| Compound | Space group | Theory | Result |
|---|---|---|---|
| Y4ScAlCu5 | I-42m | ML-DFT-r2SCAN | free-carrier plasma frequency 2.85 eV |
| Hf4In5Al2 | P2/m | ML-DFT-r2SCAN | free-carrier plasma frequency 2.70 eV |
| Ta4Nb5Mo | P4/mmm | ML-DFT-r2SCAN | free-carrier plasma frequency 7.54 eV |
| Ca2Au3Ga | Pbam | ML-DFT-r2SCAN | free-carrier plasma frequency 4.19 eV |
| Ca2IrGa | P2_1/m | ML-DFT-r2SCAN | free-carrier plasma frequency 3.31 eV |
| In3GaBi5Au6 | P-6m2 | ML-r²SCAN+rVV10 | free-carrier plasma frequency 4.57 eV |
| Zr3MgSi2 | Pnma | ML-DFT-r2SCAN | free-carrier plasma frequency 2.11 eV |
| V12NiAl3 | Pmmm | ML-r²SCAN+rVV10, from the Fermi surface | average plasma frequency 2.16 eV |
| ZnP5Si | R3m | ML-r²SCAN, from the Fermi surface | average plasma frequency 3.23 eV |
| Pd3InAl2 | P4/mmm | ML-DFT-r2SCAN | free-carrier plasma frequency 7.08 eV |
| ZrPdAl2 | Pnma | ML-DFT-r2SCAN | free-carrier plasma frequency 1.57 eV |
| Cu5Zn2Fe | I4/mmm | ML-DFT-r2SCAN | free-carrier plasma frequency 5.44 eV |
| Ni7Pd2Pt8Rh4 | P3m1 | ML-DFT-r2SCAN | free-carrier plasma frequency 5.24 eV |
| BaIn2Ga6Cu8Ge3 | P4mm | ML-DFT-r2SCAN | free-carrier plasma frequency 5.37 eV |
| Zr6Sc2Cr6In3Pd2 | P42/m | ML-DFT-r2SCAN | free-carrier plasma frequency 2.01 eV |
| Tl2Si3Ni2F4 | Fdd2 | ML-DFT-r2SCAN | free-carrier plasma frequency 2.00 eV |